ML-DD-RSH-CAM predicts that Se vacancy in Li3Y3ZrSe8 (R-3m) (remark: further charges may be stable) has a transition level above valence band (0/-1) of 2.58 eV.
ML-r2SCAN with HSE06 band edges predicts that S on the As site in K₃Na₃As₂S₈ (R32, no. 155) (remark: further charges may be stable) has a transition level above valence band (0/-1) of 1.63 eV.